All values below are estimates from a machine-learned model of what the named method would give, not calculations or measurements. Some random noise has been added.

The estimated HSE06 value of the pair binding energy (neutral charge states, negative if unbound) for an extra Ta atom between lattice sites immediately neighbouring a single Ag atom replacing Si in ZrSiO4 is 9.7 eV.
System: the nearest-neighbour pair of the vanadium interstitial and an interstitial Ta atom in InGaZnO4; functional: estimated HSE06; pair stabilization energy (energy saved by combining two neutral defects into a neutral complex): 0.4 eV.
Modelling rhombohedral LaAlO3 with the Be_Al substitutional defect sitting right next to a single Cr interstitial with estimated HSE06, one finds that the binding energy (energy released when two neutral defects form a neutral pair) is about 5.1 eV.
For the nearest-neighbour pair of H at an interstitial site and substitutional Cu on the Ga site in zinc-blende GaAs, the binding energy (separated minus paired, all defects neutral) expected from estimated HSE06 is 2.2 eV.
Going by estimated HSE06, the binding energy (neutral pair relative to its separate neutral parts, positive if bound) for Si on the O sublattice next to an extra Sc atom between lattice sites in crystalline InGaZnO4, with Ga and Zn ordered in rows should be about 1.4 eV.
What does estimated HSE06 give for the pair binding energy (neutral charge states, negative if unbound) of the Fe_i defect and Sb substituting for Ga in adjacent positions in the wurtzite GaN lattice? 0.5 eV.
Applied to a single Ca atom replacing Zn with the Nb_i defect as its nearest neighbour in wurtzite ZnO, estimated HSE06 gives the binding energy (drop in energy from two distant neutral defects to one neutral pair) as about 0.6 eV.
With the estimated HSE06 functional, the defect-defect binding energy for a pair of adjacent defects in zinc-blende GaAs comprising a single Br atom replacing As and interstitial Cl (remark: all defects neutral) works out to 2.1 eV.
We consider the nearest-neighbour configuration of one Au atom in place of a host Zn atom and Br on the Te sublattice in zinc-blende ZnTe, for which the estimated HSE06 binding energy (neutral pair relative to its separate neutral parts, positive if bound) is 2.3 eV.
Modelling a defect pair in zinc-blende AlAs with one N atom in place of a host As atom next to Mg on the Al sublattice with estimated HSE06, one finds that the pair binding energy (energy of the isolated neutral defects minus that of the neutral pair) is 0.97 eV.
For a complex of interstitial Sc and Cd occupying one Y site at nearest-neighbour separation in bixbyite Y2O3, estimated HSE06 gives the pair binding energy (energy of the isolated neutral defects minus that of the neutral pair) as 5.8 eV.
The estimated HSE06 pairwise binding energy for the Mn_i defect paired with a vacancy on the O sublattice at nearest-neighbour distance in hexagonal La2O3 (remark: all defects neutral) is 1.5 eV.
The estimated HSE06 pair binding energy (neutral charge states, negative if unbound) for Ca on the Si sublattice next to interstitial O in SiO2 (P3221) is 2.60 eV.
What does estimated HSE06 give for the neutral-pair binding energy of the first-neighbour pair formed by the Pt interstitial and a single P atom replacing O in HfSiO4 (I41/amd)? about 5.4 eV.
Method: estimated HSE06; property: binding energy (energy released when two neutral defects form a neutral pair); structure: α-Al2O3 containing Sb occupying one O site and the Br_O substitutional defect as nearest neighbours; value: about 3.7 eV.
When the Al interstitial with C substituting for La as its nearest neighbour in La2O3 (P-3m1) (remark: all defects neutral) is treated with estimated HSE06, the binding energy is 3.31 eV.
